These calculated values have been blurred a little, so none is exact.

In the case of the interface of PbTi₀.₇₅Hf₀.₂₅O₃ with LaSc₀.₇₅Ga₀.₂₅O₃ on a (001) LaGa₀.₂₅Sc₀.₇₅O₃ substrate (remark: this method failed a lab check: barrier for electrons), the electron barrier from the first layer into the second from approximate dielectric-dependent hybrid + spin-orbit coupling is 2.98 eV.
Next is sample 13 of the a-Ti₀.₅₀(Si,Ge)0.50/Si₀.₅Ge₀.₅ contact stack with Ga-for-Ge substitution in the amorphous layer (site 1, local environment: 5 Ti, 1 Ge), where approximate r²SCAN (VASP, unrelaxed, k points: 2) puts the segregation energy from the bulk at -0.74 eV.
Within approximate hybrid DFT (HSE06), the metastable transition level above valence band (+1/0) for Hf on La's site next to N on O's site in hexagonal La2O3 (P-3m1) comes to 1.9 eV.
Question: For the Ge–O complex (GeAl–ON) in wurtzite AlN, what is the binding energy (positive if they attract) (between neutral defects) in approximate hybrid DFT (HSE06)? Answer: about 3.5 eV.
Evaluating the vacancy formation energy for Cu migration by the vacancy mechanism in Pt (Fm-3m, fcc, on Pt's site, paired with a vacancy of Pt) with approximate DFT (r2SCAN) gives 0.68 eV.
With the approximate dielectric-dependent hybrid + spin-orbit coupling functional, the hole barrier from the first layer into the second for β-Al1.5In0.25Ga0.25O3/β-Al0.75Ga1.25O3 on β-Al1.5In0.25Ga0.25O3(−201) (remark: this method failed a lab check: barrier for holes) works out to about 0.03 eV.
Note on the Al–Mg complex (AlB–MgB) in h-BN (remark: Al_B–Mg_B(0) has rearranged away from the named sites): binding energy (positive if they attract) (between neutral defects) with approximate hybrid DFT (HSE06) is about 0.8 eV.
